Estimates, from a fitted model

ML-estimated C_11 [GPa]:
In3C2: 179
CaTcCl6: 24.1
Tm0.98Dy0.02: 86
Cr0.2Ti0.815S2 (space group P-3m1): 132
ZnTe0.9P0.1: 76
TaAl0.188C0.752: 462
Pd10Sn3: 233
Al0.12InAs4Ga2.88: 104
Ga9Mo4Pt: 231
AgBiCl6K2 (space group Fm-3m, no. 225): 41.7
Mn23In23Ir54: 254
Mg0.97Mn0.03O2H2: 158
In3GaPd2 (space group Fd-3m): 141
Al2B3As3P2: 220
Li0.79Cu0.21: 26.7
YSbO4: 274